Sr2In2O5 [Ima2] by ML-r2SCANh -> static dielectric constant 13
zircon-type EuVO4 by ML-HSE -> static dielectric constant 12
Ca9Cu2O12 [C2/m] by ML-HSE -> static dielectric constant 15
LaAsO3 [P21] by ML-r2SCAN+D4 -> static dielectric constant 13
BaCa2Si3N6 [Pna21] by ML-r²SCAN -> static dielectric constant 15
YAgMo2O8 [I-4] by ML-r²SCAN -> static dielectric constant 15
Ag2HgSiSe4 [I-4] by ML-r2SCANh -> static dielectric constant 13
Ba3CeVFe4O13 [P321] by ML-r2SCAN+U and HSE06 -> static dielectric constant 21